# Values estimated by a neural network for materials that may not exist (not simulated directly)

GeIrV in Pnma, #62
functional: ML-r²SCAN+rVV10
predicted energy band gap: 0.0 eV

LaRhPtAl2 in P4/nmm
functional: ML-r²SCAN
predicted energy band gap: 0.0 eV

LaIr5–GaAs (001) interface
functional: ML-r²SCAN
interfacial energy σ: -0.5 J/m²

LuNaO6Ti2 in I4/mmm, #139
functional: ML-r²SCAN
predicted energy band gap: 2.5 eV

monolayer SnSe2 on Sb(01-12)
functional: ML-r²SCAN+rVV10 with HSE06 band edges
remark: this method failed a lab check
E_c − E_F at the interface: 0.1 eV

Ga5Sc3 in Fdd2, #43
functional: ML-r²SCAN
shear modulus μ: 51 GPa

NbPd3–CdS (10-10) interface
functional: ML-r²SCAN with HSE06 band edges
remark: this method failed a lab check
E_c − E_F at the interface: 0.2 eV

Ti2N–Si (001) interface, with H segregation
functional: ML-r²SCAN
interfacial energy σ: 1.1 J/m²

CuInS4Zn2 in I-42m, #121, Ni-on-In substitution (Ni(In))
functional: an ML model of the study of a defect (r²SCAN, against HSE06's band edges)
remark: further charges may be stable
defect formation energy at mid-gap under the most favorable growth conditions: 0.3 eV

amorphous MgO0.73N0.18/GaN interface
functional: ML-r²SCAN with hybrid band edges
remark: a learned potential made the glass; this method failed a lab check
electron barrier height: 0.1 eV

AgAuSSb2Se in Pnma, #62
functional: ML-r²SCAN+rVV10
hole mass: 0.6 mₑ

ZnxCd1−xS (x = 0.375)/AlAs1−xPx (x = 0.3125) heterostructure, coherently strained to (001)-oriented GaAs
functional: ML-HSE06 with spin–orbit coupling
remark: this method failed a lab check
band offset VBM(Zn0.375Cd0.625S) − VBM(AlAs0.6875P0.3125): -1.0 eV

AuLu in contact with amorphous HfSiO4
functional: ML-r²SCAN
remark: a learned potential made the glass; this method failed a lab check
metal gate effective work function: 3.8 eV

MoO6TiY in C2/c, #15
functional: ML-r²SCAN
hole mass: 8 mₑ

ordered Sr1.5Ca1.5Ni2 in P4/mbm, #127
functional: ML-PBEsol
predicted energy band gap: 0.0 eV

InPS4 in I-4, #82, S antisite on the P site (S(P))
functional: ML-HSE06
remark: further charges may be stable
trap level E_t − E_v (−1/0): 1.8 eV

Ge/Hg0.3125Zn0.6875S0.6875Se0.3125 heterostructure, coherently strained to (110)-oriented Ge
functional: ML-HSE06 with spin–orbit coupling
remark: this method failed a lab check
band offset VBM(Ge) − VBM(Hg0.3125Zn0.6875S0.6875Se0.3125): 1.5 eV

MgO8P2SrV in P-1, #2
functional: ML-r²SCAN+U
predicted energy band gap: 2.9 eV

AlPt4Sn3 in I4/mmm, #139, (114) facet
functional: an ML model of the study of adsorption in HSE06+D4 (starting from r²SCAN's structures)
E_ads(C) from HSE06+D4: 3.8 eV

zinc tin phosphide (ZnSnP2) in I-42d, #122, Zn vacancy migration, ion charge: 2, path: the easiest
functional: ML-HSE06 on a learned potential's paths
migration barrier: 1.8 eV

Ba2Cs2OTe2 in I4/mmm, #139
functional: ML-r²SCAN0
remark: without LO-TO splitting
highest Γ-point phonon frequency: 265 1/cm

K6TeO6 in R-3
functional: ML-HSE06
high-frequency dielectric constant: 2.7

V (110) on CoO-terminated PtCoO2 (01−11) (delafossite structure)
functional: ML-r²SCAN+rVV10
remark: this method failed a lab check
work of separation: 4.8 J/m²

AuPdTi6 in Pm-3, #200
functional: ML-r²SCAN
resistivity ρ at 300 K: 64 μΩ-cm